Estimates, from a fitted model

ML-estimated heat of formation [eV/atom]
Sr3NiN8O24: -0.98
YbSCl: -2.39
Tb6Sc4C11: -0.56
Zr3Ti6Zn22Ir4: -0.41
RbBaN (F-43m, no. 216): -0.32
Ta0.06Nb0.94N0.98: -1.16
Zn2I2O7: -0.86
Nb3C2: -0.67
KEuO2: -2.79
SBr4: -0.13
Ba6Mg3Sn5O11: -2.37
Rb4ZnSbCl11: -1.67
K2Se5: -0.63
CaSiBr6: -1.50
GdPtGa: -1.06
Zn2N6: 0.43
AlZn2Te2N: -0.62
Zr3Cu4: -0.15
Pr7Pd2Ge5: -0.99
Al3Co: -0.40
Al3Pd: -0.52
I4/mmm K(CuTe)2: -0.49
ZrNiI6: -0.79
KN3O5: -0.59
Sm2B5F21: -3.49
F6Cl6: -0.50
Mg0.09Zn0.91O: -1.91
Fe3B2(SiO4)3: -2.54
CoCl3: -0.87
GeO (P4_2/mmc, no. 131): -1.39
K2Rb6Te3PtBr22: -1.16
CaZr2ZnGeC2: -0.74